# Surrogate-model predictions for materials that may not exist (not calculations)

MoB on β-Ga2O3(-201); ML-r2SCAN with HSE06 band edges (remark: this method failed a lab check); n-type barrier height: 0.07 eV
B2 TiRe (110) on top of hexagonal YCuO2 (10-10); ML-r2SCAN+rVV10 with HSE06 band edges (remark: this method failed a lab check); n-type barrier height: 1.75 eV
Na8PtS6 (P4/mmm), (114) surface; ML-r2SCAN+rVV10; E_surf: 0.43 J/m2
triclinic K3Na2LiP18 (P1, no. 1), P diffusing interstitially, path: the easiest; ML-r2SCAN+rVV10 on a learned potential's paths; migration energy: 0.65 eV
orthorhombic PaTcGe (Pnma, no. 62); ML-r2SCAN, quasi-harmonic to first order; average linear CTE at 300 K (r2SCAN): 7.9 ppm/K
Er2Pt in contact with indium arsenide (110); ML-DFT-r2SCAN; interfacial energy per unit area (γ_int): -1.08 J/m2
triclinic AlCd4Cu4Sb7O16 (P1, no. 1); ML-DFT-r2SCAN; electronic contribution to the dielectric constant from r2SCAN: 5.77
tetragonal zinc metaborate (I-4, no. 82); ML-r2SCAN+U; bulk modulus: 206 GPa
orthorhombic Sr12Cd3W3Se17S4 (C222, no. 21), Sr diffusing interstitially, ion charge: 2, path: the easiest; ML-r2SCAN on a learned potential's paths; migration energy: 0.90 eV
rhombohedral NbCo4P3H4O12 (11-20) (R-3, no. 148), from the bulk band edges; ML-r2SCAN+U; E_vac − E_VBM: 5.78 eV
VWNi2B2 (Pmn21); ML-DFT-r2SCAN; predicted bandgap: 0.00 eV
a-(SiO2)0.872(Al2O3)0.064(HfO2)0.064; ML-DFT-r2SCAN (remark: a learned potential made the glass); low-frequency dielectric constant: 4.48